Estimated by a model fitted to DFT

cubic BaMoO₃ (100) on a hexagonal tungsten diselenide (0001) substrate by ML-predicted r2SCAN+rVV10 (remark: this method failed a lab check: work of separation) => interface separation energy 0.9 J/m²